Surrogate-model predictions

## monoclinic hafnium oxide (P21/c), Vac_{Hf}–Ni_{i} center
ML-estimated HSE results
remark: shallow levels aren't counted
transition level above valence band (-3/-4): 4.63 eV

## rutile tin dioxide (P42/mnm), Si_{Sn}–H_{i} center
ML-HSE results
remark: shallow levels aren't counted
transition level above valence band (+2/+1): 0.01 eV

## wurtzite ZnO (P63mc), C on Zn's site next to In on Zn's site
ML-HSE results
remark: shallow levels aren't counted
transition level above valence band (+3/+1): 1.74 eV

## alpha-quartz silica (P3221), Al_{Si}–Li_{Si} center
surrogate HSE results
remark: shallow levels aren't counted
transition level above valence band (+1/0): 1.24 eV